A fitted model's guesses for known or invented materials (not calculations):

cubic ZnS(110) on a Tb$_2$O$_2$Te(102) substrate, fit 2 was studied in ML-r2SCAN+rVV10 with HSE06 band edges (remark: 4f levels left out), where its conduction-band edge of ZnS above that of Tb$_2$O$_2$Te equals 0.34 eV. Within ML-r2SCAN+rVV10 with HSE06 band edges, MgGeP$_2$(001) on a GaSb(111)A substrate is found to have a conduction-band edge of MgGeP$_2$ above that of GaSb of 0.54 eV. orthorhombic SrZrO$_3$(010) on a La$_4$Ti$_3$O$_{12}$(10$\bar{1}$4) substrate was studied in ML-r2SCAN+rVV10 with HSE06 band edges, where its conduction-band edge of SrZrO$_3$ above that of La$_4$Ti$_3$O$_{12}$ equals 0.55 eV. NaN$_3$(01$\bar{1}$2) on a RbLaO$_2$(0001) substrate was studied in ML-r2SCAN+rVV10 with HSE06 band edges, where its conduction-band edge of NaN$_3$ above that of RbLaO$_2$ equals -3.01 eV. Within ML-r2SCAN+rVV10 with HSE06 band edges, SrS$_2$(100) on a Zn$_2$SiO$_4$(12$\bar{3}$$\bar{1}$) substrate, fit 2 is found to have a conduction-band edge of SrS$_2$ above that of Zn$_2$SiO$_4$ of 0.71 eV. Within ML-r2SCAN+rVV10 with HSE06 band edges, RbHoS$_2$(10$\bar{1}$4) on a hexagonal CdS(10$\bar{1}$0) substrate (remark: 4f levels left out) is found to have a conduction-band edge of RbHoS$_2$ above that of CdS of 1.12 eV. Within ML-r2SCAN+rVV10 with HSE06 band edges, P31c Si3N4(10-10) on I4/mmm Rb2HgO2(110), fit 3 is found to have a conduction-band edge of Si$_3$N$_4$ above that of Rb$_2$HgO$_2$ of 3.52 eV. Pmn21 Te2SO7(010) on P63/mmc MoTe2(0001) was studied in ML-r2SCAN+rVV10 with HSE06 band edges, where its conduction-band edge of Te$_2$SO$_7$ above that of MoTe$_2$ equals -0.51 eV.